Approximate values from a learned model for materials that may not exist (not calculations)

## Ca3SnO (space group C2/m)
ML-r2SCAN+rVV10 results
root mean square (RMS) electron velocity on the Fermi surface: 4.00 ×10⁵ m/s